Estimates, from a fitted model

Columns: ML-estimated E_g [eV]; ML-estimated Knoop hardness [gigapascals]; ML-estimated total thermal conductivity [W/(m K)]; ML-estimated bulk modulus [GPa]; ML-estimated formation enthalpy [eV/atom]
RbCaBe3Br9 is 5.92 0.98 0.61 14.1 -1.62
Ta2CuSbS10 is 1.38 2.45 1.5 29.3 -0.60
Cd0.6Zn0.4Ga2S4 is 3.43 3.56 2.4 49.3 -0.91
Zr3TaCo9Se18 is 0.41 3.82 1.4 60 -0.73
FeSbAsSe is 0.35 3.46 3.5 62 -0.27
LiTaN2 is 1.94 10.3 6.9 151 -1.21
La2ZrSe5 is 1.08 2.76 1.1 69 -2.01
CsPbI2.58Br0.42 is 1.90 0.430 0.24 12.8 -1.13
Y2ScH6Cl3 is 3.08 2.87 3.7 42.3 -1.30
Pt0.2Sr1.8YbSbO6 is 3.25 10.0 2.7 146 -2.90
Fe(NCO)2 is 3.38 3.52 4.0 42.3 -0.57
TmCo0.87Cr0.13O3 is 1.47 10.5 2.7 185 -2.72
KSr2Se4 is 1.66 1.54 1.0 28.9 -1.57
Na2As3.9Mg3GeP0.1 is 1.45 3.21 2.2 39.6 -0.58
Al4SiSb2Te is 1.52 4.21 11 59 -0.26
Ag2.85Li0.15Cd2NbO6 is 2.61 3.60 1.7 109 -1.35
Mo3Se9Tl2W is 0.75 2.17 1.6 42.9 -0.59
K6TeH4 is 3.60 0.78 1.9 15.3 -0.57
HfS0.55Se1.45 is 1.33 2.16 4.9 36.8 -1.56
Rb2Hf0.05Zr0.95Br2Cl4 is 3.77 0.84 0.64 13.8 -2.15
Ag3P0.4As0.6S4 is 1.89 1.36 0.31 45.7 -0.19
Ba3Dy2P4Se16 is 2.18 1.95 0.73 29.3 -1.16
LaTbSTeO is 1.91 3.67 1.7 67 -2.79
Pb0.64As0.36Te is 0.27 0.61 0.78 39.7 -0.25
La3AgSnS7 is 2.41 3.65 0.9 59 -1.74
C4Se0.4S0.6O2 is 2.90 2.40 2.9 12.0 -0.19
Cs3Bi2F9 is 4.78 1.18 0.57 21.9 -2.67
La3W4O16F is 4.12 4.97 1.8 95 -2.90
PtSi3S8 is 1.82 2.49 7.6 21.0 -0.66
Al2Ag2MoS6 is 2.00 2.78 0.9 44.2 -0.84
Cs3P is 1.05 0.64 0.49 13.6 -0.39
Cs2Na0.95Li0.05DyCl6 is 6.96 0.80 0.70 21.3 -2.49